Properties predicted by machine learning for known or invented materials.

When Y2TbO3Cl3 in P2_1/m, #11 is calculated with ML-PBE0, the density is 4.9 g/cm³.
We ran ML-OFR2 on Ti6TaZn3Pd18 in P4/m and found that its density is 10 g/cm³.
We ran ML-r²SCAN on NbNi4Si2 in P4_2/mnm, #136 and found that its density is 7.7 g/cm³.
When AlSn3Sb3 in Pnma, #62 is calculated with ML-r2SCAN+rVV10, the density is 5.8 g/cm³.
We ran ML-r2SCAN+rVV10 on PtRhS4 in C2/m, #12 and found that its density is 6.8 g/cm³.
We ran ML-r2SCAN+rVV10 on AuPd2AlTe4 in I-42m and found that its density is 7.5 g/cm³.
We ran ML-r2SCAN+U on Sr12Co14O33 in I-4 and found that its density is 5.1 g/cm³.
We ran ML-r2SCAN+U+rVV10 on ordered Cs2K0.75Na0.25MoBr6 in Fdd2, #43 and found that its density is 4.1 g/cm³.
When CsSc8Te10 in P2/m, #10 is calculated with ML-r²SCAN, the density is 5.1 g/cm³.
When RbTlBi2O4 in C2 is calculated with ML-r²SCAN, the density is 7.6 g/cm³.
When Pb5MnO12 in C2/m is calculated with ML-r2SCAN+U+rVV10, the density is 9.0 g/cm³.
We ran ML-HSE06 on In2Te5 in Pnn2 and found that its density is 5.6 g/cm³.
We ran ML-r²SCAN on O4Ag3Ge in P-3m1, #164 and found that its density is 7.1 g/cm³.
When Rh2In2Ge3 in Cmmm is calculated with ML-r²SCAN, the density is 8.3 g/cm³.
We ran ML-r²SCAN on LaNiSn3 in R3, #146 and found that its density is 7.5 g/cm³.
When Nb3V2S4 in R32, #155 is calculated with ML-r²SCAN, the density is 6.0 g/cm³.